# Estimates from a network trained on simulations for known or invented materials

a-Ge17Sb15Si68 by ML-r2SCAN+D3 (remark: a learned potential made the glass) => formation energy -0.27 eV atom⁻¹
amorphous 56.8SiO2–29.5TiO2–13.6Sc2O3 (mol%) by ML-r2SCAN meta-GGA (remark: a learned potential made the glass) => formation energy -3.10 eV atom⁻¹
amorphous 44.4La2O3–26.5Al2O3–29.1SiO2 (mol%) by ML-r2SCAN meta-GGA (remark: a learned potential made the glass) => formation energy -3.43 eV atom⁻¹
a-Ga13As7Te57Se23 by ML-r2SCAN+D3 (remark: a learned potential made the glass) => formation energy -0.09 eV atom⁻¹
a-Si9Se91 by ML-r2SCAN+D3 (remark: a learned potential made the glass) => formation energy -0.04 eV atom⁻¹
a-Ge48As23Se29 by ML-r2SCAN+D3 (remark: a learned potential made the glass) => formation energy -0.02 eV atom⁻¹
a-Si0.71Sc0.2Al0.09O1.667N0.125 by ML-r2SCAN meta-GGA (remark: a learned potential made the glass) => formation energy -2.91 eV atom⁻¹
a-Ge33Se47Te20 by ML-r2SCAN+D3 (remark: a learned potential made the glass) => formation energy -0.10 eV atom⁻¹